Machine-learning estimates for real and hypothetical materials.

an ML model of a dielectric-dependent hybrid + spin-orbit coupling run on BaZrO3/CaSnO3 on LaSc0.25In0.75O3(001) (remark: this method failed a lab check) finished: conduction band offset of the second layer with respect to the first layer = -1.26 eV
an ML model of the study of a defect (r2SCAN+rVV10, against HSE06's band edges) run on InSe2Y (space group R-3m, #166), Nd substituting for Y (remark: further charges may be stable) finished: formation energy of the defect with the Fermi level at mid-gap, under growth conditions that favour it = 0.08 eV
ML-r2SCAN+rVV10 with HSE06 band edges run on ML GaTe/Tl (10-10) interface (remark: this method failed a lab check) finished: φBn = 0.39 eV
ML-DFT-r2SCAN run on BNiZr4 (space group P4/mcc, #124), neutral missing B atom, B-rich finished: formation enthalpy = 1.60 eV
ML-r2SCAN+rVV10 with HSE06 band edges run on ZnCl2 (010) (Pna2_1) deposited on AlP (110) (F-43m) finished: valence band offset of the film with respect to the substrate = -2.38 eV
ML-DFT-r2SCAN run on Sr5Ge2P (space group I4/mcm) finished: Drude plasma frequency = 0.34 eV
ML-DD-RSH-CAM run on MgCdTeSe (space group R3m), C on Se's site (remark: further charges may be stable) finished: (0/-) CTL above the VBM = 0.55 eV
ML-DFT-r2SCAN run on K2S4W3 (space group Pm-3m, #221) finished: Drude plasma frequency = 1.59 eV
ML-DFT-r2SCAN run on RhO2 on Si(001) finished: interface energy E_int = -5.94 J m-2
ML-DFT-r2SCAN run on AuBa4C2KO10 (space group I-42m, #121) (remark: without LO-TO splitting) finished: top zone-centre optical mode = 1437 cm^-1
ML-r2SCAN+rVV10 run on a-Al0.73Hf0.16Si0.11O1.635 (remark: a learned potential made the glass) finished: energy of formation from the elements = -3.28 eV per atom
ML-r2SCAN+rVV10 with HSE06 band edges run on P-3m1 Ti2O(01-11) on Fm-3m Li2Se(111) (remark: this method failed a lab check) finished: φBn = 0.68 eV
an ML model of a dielectric-dependent hybrid + spin-orbit coupling run on β-Al0.25In0.25Ga1.5O3–β-(AlxGa1−x)2O3 (x = 0.625) heterointerface on a (010) β-Al1.5In0.5O3 substrate (remark: this method failed a lab check) finished: valence band offset of the first layer with respect to the second layer = 0.09 eV
an ML model of a learned potential run on a-SiAlScOxNy (Si:Al:Sc = 70:23:7, O:N = 79:21) finished: ρ = 2.62 g cm⁻³
ML-DFT-HSE06 run on LaP3O9 (space group Cc) finished: predicted VBM–CBM gap = 7.55 eV
ML-r2SCAN+rVV10 run on C38H30CuN4O4 (space group P-1, #2) finished: ΔHf = -0.08 eV per atom
ML-r2SCAN+rVV10 run on P (space group P63/mmc), dilute Os solute on P's site finished: heat of solution with respect to the pure elemental solute = 1.74 eV
ML-DFT-r2SCAN run on Al2FeZr6 (space group P-62m, #189) (remark: without LO-TO splitting) finished: top zone-centre optical mode = 270 cm^-1
ML-r2SCAN+rVV10 run on CsScTe2 (space group I-4m2, #119), (001) facet finished: valence band maximum below the vacuum level = 2.16 eV
ML-r2SCAN+rVV10 run on a-Al0.75Ti0.16Zr0.09O1.625 (remark: a learned potential made the glass) finished: ρ = 3.59 g cm⁻³
ML-DFT-r2SCAN run on calcium tin oxide (CaSnO3) (space group I4_1/a, #88), neutral missing O atom, O-rich finished: formation enthalpy = 4.31 eV
ML-DFT-r2SCAN run on Mo7ReW (space group C2/m, #12) finished: predicted VBM–CBM gap = 0.00 eV
an ML model of a dielectric-dependent hybrid + spin-orbit coupling run on SrHfO3/AgNbO3 on PbTiO3(001) (remark: this method failed a lab check) finished: valence band offset of the first layer with respect to the second layer = -1.21 eV
ML-r2SCAN+rVV10 run on bilayer ScSiI (remark: this method failed a lab check) finished: separation energy per unit area = 0.303 J m-2
ML-r2SCAN+rVV10 run on ML GaSe/NiAl (110) interface finished: unrelaxed W_sep = 0.32 J m-2
ML-r2SCAN and r2SCAN+rVV10 run on ClCuS4Si (space group I-4, #82) finished: static k value = 6.8
ML-r2SCANh run on LiAlSiAs2Te (space group P1) (remark: without LO-TO splitting) finished: top zone-centre optical mode = 443 cm^-1
ML-r2SCAN+rVV10 run on Co (0001) on a fluorite-structured NiSi2 (111) substrate (remark: this method failed a lab check) finished: interface separation energy = 3.46 J m-2
ML-r2SCAN+rVV10 run on a-LaBOxNy (La:B = 95:5, O:N = 75:25) (remark: a learned potential made the glass) finished: energy of formation from the elements = -2.99 eV per atom
ML-r2SCAN+rVV10 with HSE06 band edges run on NiAl (110) on a rock salt-structured LiCl (001) substrate finished: φBn = 4.51 eV
ML-DFT-r2SCAN run on film of crystalline Be on amorphous ZrO2 (remark: a learned potential made the glass) finished: rigid work of separation = 2.25 J m-2
ML-r2SCAN+rVV10 with HSE06 band edges run on ML SnSe/NiSi2 (110) interface (remark: this method failed a lab check) finished: φBn = 0.92 eV